# Surrogate-model predictions for known or invented materials

ML-r2SCAN meta-GGA run on La/GaN (10-10) Schottky junction finished: interface energy = -1.2 J/m²
ML-r2SCAN meta-GGA run on VCrPt2 [P4/mmm] finished: predicted VBM–CBM gap = 0.0 eV